Surrogate-model predictions

Formula	Case	Theory	Kinetic barrier to long-range diffusion [eV]
4H-SiC	0 state of Bi(C) diffusing via V(C)	ML-predicted r2SCAN	5.11